Estimated by a model fitted to DFT

The Na-on-Hf substitution adjacent to substitutional Li on the Hf site in monoclinic HfO2 (P21/c) was studied in ML-HSE06, where its binding energy (positive if they attract) (Li_Hf(-1) + Na_Hf(-3) → Li_Hf–Na_Hf(-4)) equals 0.49 eV.